| crystal | symmetry | system | functional | remark | result |
|---|---|---|---|---|---|
| Al3C2 | P-3m1, No. 164 | - | ML-r²SCAN | - | average linear thermal expansion coefficient at room temperature 7 ppm/°C |
| In0.4375Al0.3125Ga0.25P/AlAs heterojunction (substrate: AlAs0.4375Sb0.5625(001)) | - | - | ML-HSE06 + spin-orbit coupling | this method failed a lab check | conduction band offset ΔEc (positive if lower in the first layer) 0.0 eV |
| Co3Re3In2Al4 | P4/mmm, No. 123 | - | ML-r²SCAN | - | ΔHf -0.2 eV per atom |
| Cu2CdSnSe2S2 | Fmm2, No. 42 | H_i | ML-r²SCAN with HSE06 band edges | further charges may be stable | trap level Et − Ev (+/0) 0.8 eV |
| Ag2ZnAlS4 | I4/m, No. 87 | - | ML-HSE | - | predicted band-gap energy 0.0 eV |
| KNbO3/PbZrxTi1−xO3 (x = 0.5) heterojunction (substrate: LaAl0.5Y0.5O3(001)) | - | - | an ML model of a dielectric-dependent hybrid + spin-orbit coupling | this method failed a lab check | valence band offset ΔEv (positive if lower in the second layer) -0.8 eV |
| ZnCl2(010)/AuBr(001) stack | - | - | ML-r²SCAN+rVV10 with HSE06 band edges | - | valence band offset ΔEv (positive if lower in the substrate) -2.8 eV |
| CaGe2O5 | P-1, No. 2 | Eu_Ca | ML-HSE | further charges may be stable | trap level Et − Ev (+/0) 2.9 eV |
| TiCr2/diamond(001) Schottky junction | - | - | ML-r²SCAN with HSE06 band edges | this method failed a lab check | electron barrier height 3.8 eV |
| YIr2Sn2 | I4/mmm | - | ML-r²SCAN | - | plasma frequency ωp 4.1 eV |
| Ge12S29Te59 glass | - | - | ML-r²SCAN+rVV10 | a learned potential made the glass | mass per unit volume 4.7 g/cc |
| Zn3Cd9Te8Se4 | P-43m, No. 215 | v_Cd, at the defect's most favorable μ limit | ML-r²SCAN+rVV10 with HSE06 band edges | further charges may be stable | formation energy with the Fermi level at midgap 1.2 eV |